bcc Mo, dilute Nb impurity by ML-r²SCAN → heat of solution from its element -0.5 eV
body-centered cubic W, dilute P impurity by ML-r²SCAN → heat of solution from its element 1.4 eV
Rh [Fm-3m], dilute Hf solute by ML-r²SCAN → heat of solution from its element -2.6 eV
Nb [P6_3/mmc], dilute V impurity by ML-r²SCAN → heat of solution from its element 0.2 eV
Fe [Im-3m], dilute Ru solute by ML-r²SCAN → heat of solution from its element 0.4 eV
fcc Pt, dilute Cu impurity by ML-r²SCAN → heat of solution from its element -0.4 eV
fcc Cu, dilute Sn impurity by ML-r²SCAN → heat of solution from its element 0.5 eV
Au [Fm-3m], dilute Ag impurity by ML-r²SCAN → heat of solution from its element -0.2 eV
Ru [P6_3/mmc], dilute Ag impurity by ML-r²SCAN → heat of solution from its element 2.0 eV
bcc Ge, dilute La impurity by ML-r²SCAN → heat of solution from its element -0.2 eV